Estimated by a model fitted to DFT

surrogate HSE06 gives the (Al_Si + Si_O) complex in alpha-quartz SiO2 (P3221, #154) (remark: shallow levels aren't counted) a charge-state transition level (+2/+1) referenced to the VBM of 2.27 eV. ML-estimated HSE06 predicts that the (Se_O + Si_Al) complex in α-Al2O3 (remark: shallow levels aren't counted) has a charge-state transition level (-1/-2) referenced to the VBM of 7.68 eV. ML-estimated HSE06 gives N on O's site next to interstitial Cl in tetragonal SrTiO3 (I4/mcm) (remark: shallow levels aren't counted) a charge-state transition level (+3/+2) referenced to the VBM of 1.54 eV. ML-HSE06 predicts that the (C_O + N_O) complex in rutile GeO2 (remark: shallow levels aren't counted) has a charge-state transition level (-2/-3) referenced to the VBM of 3.46 eV. surrogate HSE06 gives a defect pair of zinc-site boron and oxygen-site nitrogen in InGaZnO₄ (P2/m) (an ordered alloy) (remark: shallow levels aren't counted) a charge-state transition level (+6/+5) referenced to the VBM of 0.4 eV. ML-estimated HSE06 predicts that the (Mo_Ga + Sr_Ga) complex in monoclinic Ga2O3 (remark: shallow levels aren't counted) has a charge-state transition level (+1/0) referenced to the VBM of 2.42 eV. estimated HSE06 gives C on N's site next to Fe on Si's site in beta-Si3N4 (P63/m) (remark: shallow levels aren't counted) a charge-state transition level (-2/-3) referenced to the VBM of 4.71 eV. estimated HSE06 gives the (As_S + N_i) complex in zinc-blende ZnS (F-43m, #216) (remark: shallow levels aren't counted) a charge-state transition level (-1/-2) referenced to the VBM of 2.17 eV.